Estimated by a model fitted to DFT

ML-predicted r2SCAN+rVV10 predicts that AcH2(111) [Fm-3m] covered by TaO2(100) [P42/mnm] has a work of separation of 1.6 J/m².

ML-predicted r2SCAN+rVV10 gives GeTe(100) [Fm-3m] covered by BaZrN2(001) [P4/nmm] a work of separation of 0.69 J/m².

ML-predicted r2SCAN+rVV10 gives FeSn(20-21) [P6/mmm] covered by WSi2(101) [I4/mmm] a work of separation of 2.41 J/m².

ML-predicted r2SCAN+rVV10 predicts that R-3m Bi4Se3(0001) on I4/m Zr5Te4(100) has a work of separation of 0.49 J/m².

ML-predicted r2SCAN+rVV10 gives RbErO2(0001) [R-3m] covered by LiPb(10-11) [R-3m] (remark: this method failed a lab check: work of separation) a work of separation of 0.35 J/m².

ML-predicted r2SCAN+rVV10 gives Ta2Si(112) [I4/mcm] covered by Cd(0001) [P63/mmc] a work of separation of 2.14 J/m².

ML-predicted r2SCAN+rVV10 predicts that the Mo(110)/HfGeO4(001) interface (remark: this method failed a lab check: a work of adhesion's change between two substrates) has a work of separation of 2.42 J/m².

ML-predicted r2SCAN+rVV10 predicts that the Ce(111)/KMgF3(110) interface (remark: this method failed a lab check: a work of adhesion's change between two substrates) has a work of separation of 0.83 J/m².

ML-predicted r2SCAN+rVV10 gives I4/mmm Ba2PbO4(001) on P4/mmm K2PdCl4(001) a work of separation of 0.43 J/m².

ML-predicted r2SCAN+rVV10 gives the Zn(0001)/Al2SiO5(001) interface (remark: this method failed a lab check: a work of adhesion's change between two substrates) a work of separation of 0.55 J/m².

ML-predicted r2SCAN+rVV10 gives Nd2O2S(0001) [P-3m1] covered by ZrTe2(0001) [P-3m1] (remark: this method failed a lab check: work of separation) a work of separation of 0.56 J/m².

ML-predicted r2SCAN+rVV10 gives ZnAl2Se4(100) [I-4] covered by Al(100) [Fm-3m] (remark: this method failed a lab check: work of separation) a work of separation of 0.46 J/m².

ML-predicted r2SCAN+rVV10 predicts that NaI(100) [Fm-3m] covered by Mg2NF(001) [I41/amd] has a work of separation of 0.34 J/m².

ML-predicted r2SCAN+rVV10 gives K3Sb(10-10) [P63/mmc] covered by FeCo(110) [Pm-3m] (remark: this method failed a lab check: work of separation) a work of separation of 0.89 J/m².

ML-predicted r2SCAN+rVV10 predicts that GeSe(100) [Pnma] covered by HfPdSn(110) [F-43m] has a work of separation of 1.29 J/m².

ML-predicted r2SCAN+rVV10 predicts that NaErS2(10-14) [R-3m] covered by HfO2(001) [P42/nmc] has a work of separation of 0.71 J/m².

ML-predicted r2SCAN+rVV10 gives GaS(0001) [P63/mmc] covered by MoSi2(001) [I4/mmm] (remark: this method failed a lab check: work of separation) a work of separation of 0.38 J/m².

ML-predicted r2SCAN+rVV10 predicts that Pd(111) on TeO2(101) (paratellurite structure) (remark: this method failed a lab check: a work of adhesion's change between two substrates) has a work of separation of 1.11 J/m².

ML-predicted r2SCAN+rVV10 predicts that Se(10-10) [P3121] covered by CdTe(110) [F-43m] has a work of separation of 0.19 J/m².

ML-predicted r2SCAN+rVV10 predicts that R3m GeTe(11-20) on R-3m CdCN2(01-12) has a work of separation of 0.45 J/m².

ML-predicted r2SCAN+rVV10 gives Nb3B2(111) [P4/mbm] covered by MoC(10-10) [P-6m2] a work of separation of 5.23 J/m².

ML-predicted r2SCAN+rVV10 gives Pm-3n Mo3Ga(111) on P-3m1 MgCl2(0001) (remark: this method failed a lab check: work of separation) a work of separation of 0.6 J/m².

ML-predicted r2SCAN+rVV10 predicts that Nb3B2(111) [P4/mbm] covered by IrO2(100) [P42/mnm] has a work of separation of 4.99 J/m².

ML-predicted r2SCAN+rVV10 gives TiN(001) on KMgF3(110) (cubic perovskite structure) (remark: this method failed a lab check: a work of adhesion's change between two substrates) a work of separation of 0.69 J/m².

ML-predicted r2SCAN+rVV10 predicts that YNiBi(110) [F-43m] covered by PdS(110) [P42/m] has a work of separation of 1.89 J/m².

ML-predicted r2SCAN+rVV10 gives the K(110)/baddeleyite-type HfO2(001) interface (remark: this method failed a lab check: a work of adhesion's change between two substrates) a work of separation of 0.81 J/m².

ML-predicted r2SCAN+rVV10 gives Bi2MgO6(100) [P42/mnm] covered by LuN(100) [Fm-3m] a work of separation of 2.15 J/m².

ML-predicted r2SCAN+rVV10 predicts that K3Bi(0001) [P63/mmc] covered by Na(110) [Im-3m] (remark: this method failed a lab check: work of separation) has a work of separation of 0.28 J/m².

ML-predicted r2SCAN+rVV10 gives Fm-3m KH(100) on Fm-3m LiCl(100) a work of separation of 0.23 J/m².

ML-predicted r2SCAN+rVV10 predicts that TlI(010) [Cmcm] covered by Ni3Si(100) [Pm-3m] (remark: this method failed a lab check: work of separation) has a work of separation of 1.35 J/m².

ML-predicted r2SCAN+rVV10 predicts that Ga2Te5(101) [I4/m] covered by HfRu(111) [Pm-3m] (remark: this method failed a lab check: work of separation) has a work of separation of 3.04 J/m².

ML-predicted r2SCAN+rVV10 gives BeSiN2(010) [Pna21] covered by BaS3(001) [P-421m] a work of separation of 0.81 J/m².